Learned estimates of DFT results for materials that may not exist (not calculations):

ML-r2SCAN+rVV10 shifted to the HSE06 gap run on triclinic C14H12CdN2O10 (P-1, No. 2) finished: onset of direct absorption at 1 per μm = 3.74 eV
ML-r2SCAN+rVV10 shifted to the HSE06 gap run on triclinic CeRb2Sc3SiTe9 (P-1, No. 2) finished: onset of direct absorption at 1 per μm = 2.02 eV
ML-r2SCAN+rVV10 shifted to the HSE06 gap run on triclinic As3Bi2Cr5In10S30 (P-1, No. 2) finished: onset of direct absorption at 1 per μm = 1.24 eV
ML-r2SCAN shifted to the HSE06 gap run on Ba5Tc3O15F (P63cm) finished: onset of direct absorption at 1 per μm = 3.54 eV
ML-r2SCAN+rVV10 shifted to the HSE06 gap run on Rb6Ba2BeP2S10 (P63mc) finished: onset of direct absorption at 1 per μm = 3.32 eV
ML-r2SCAN shifted to the HSE06 gap run on tetragonal O8Si2Sr2Ti (P4bm, No. 100) finished: onset of direct absorption at 1 per μm = 6.02 eV
ML-r2SCAN+rVV10 shifted to the HSE06 gap run on rhombohedral O11P2Se2 (R-3m, No. 166) finished: onset of direct absorption at 1 per μm = 3.55 eV
ML-r2SCAN+rVV10 shifted to the HSE06 gap run on K2Sn(OH)6 (P-3) finished: onset of direct absorption at 1 per μm = 5.99 eV
ML-r2SCAN shifted to the HSE06 gap with spin–orbit coupling run on triclinic Fr2I21Li6PoRb9 (P1, No. 1) finished: onset of direct absorption at 1 per μm = 2.60 eV
ML-r2SCAN+rVV10 shifted to the HSE06 gap run on KNaGa2Br8 (R-3) finished: onset of direct absorption at 1 per μm = 4.89 eV
ML-r2SCAN+U shifted to the HSE06 gap run on monoclinic MoO8P2Sr (C2/m, No. 12) finished: onset of direct absorption at 1 per μm = 2.75 eV
ML-r2SCAN+U shifted to the HSE06 gap run on rhombohedral CaO8Pd3Sr (R-3m, No. 166) finished: onset of direct absorption at 1 per μm = 2.93 eV
ML-r2SCAN shifted to the HSE06 gap run on Rb2PbCr2O8 (R-3m) finished: onset of direct absorption at 1 per μm = 3.85 eV
ML-r2SCAN+rVV10 shifted to the HSE06 gap run on SrHf(PO4)2 (C2/c) finished: onset of direct absorption at 1 per μm = 7.10 eV
ML-r2SCAN+rVV10 shifted to the HSE06 gap run on NaErPu3Mg3Cl22 (C2/c) finished: onset of direct absorption at 1 per μm = 2.52 eV
ML-r2SCAN+U+rVV10 shifted to the HSE06 gap run on rhombohedral Cl8Fe2KLi (R-3, No. 148) finished: onset of direct absorption at 1 per μm = 3.63 eV
ML-r2SCAN+rVV10 shifted to the HSE06 gap run on trigonal As2CsKSn2 (P3m1, No. 156) finished: onset of direct absorption at 1 per μm = 1.01 eV
ML-r2SCAN shifted to the HSE06 gap run on rhombohedral Bi2MgO6Pt (R3, No. 146) finished: onset of direct absorption at 1 per μm = 3.02 eV
ML-r2SCAN+U shifted to the HSE06 gap run on rhombohedral Ag2CeFe2O6 (R-3m, No. 166) finished: onset of direct absorption at 1 per μm = 2.79 eV
ML-r2SCAN shifted to the HSE06 gap run on orthorhombic O2Rb2SSn (Cmcm, No. 63) finished: onset of direct absorption at 1 per μm = 3.72 eV
ML-r2SCAN+U shifted to the HSE06 gap run on Ca4NiO5 (C2/m) finished: onset of direct absorption at 1 per μm = 4.97 eV
ML-r2SCAN+rVV10 shifted to the HSE06 gap run on Ba10N5ICl4 (P3m1) finished: onset of direct absorption at 1 per μm = 2.43 eV
ML-r2SCAN+rVV10 shifted to the HSE06 gap run on rhombohedral InSbTeZn (R3m, No. 160) finished: onset of direct absorption at 1 per μm = 1.11 eV
ML-r2SCAN+U shifted to the HSE06 gap run on tetragonal As6Cr2O24V3 (P-421m, No. 113) finished: onset of direct absorption at 1 per μm = 2.51 eV